| Compound | Space group | System | Theory | Remark | Result |
|---|---|---|---|---|---|
| orthorhombic Au5Si2Sr | Immm | - | ML-r2SCAN | - | absorption of a small sphere in water (700 to 1350 nm) 5.89 μm²/μm³ |
| monoclinic ZrTiO4 (zirconium titanate) | P2 | O self-interstitial (O_{i}), defect formation energy minimized over growth conditions | ML-r²SCAN with HSE06 band edges | further charges may be stable | formation energy with Fermi level at valence band top (charge +1) 1.69 eV |
| orthorhombic CaPt2Sr5 | Immm | - | ML-r2SCAN | - | interband ε2 (5 eV) 2.96 |
| trigonal Cr8Ga6Mg2O34Y3 | P-31m | - | ML-r²SCAN+U | - | resistivity times mean free path along worst axis 258 ×10⁻¹⁶ Ω m² |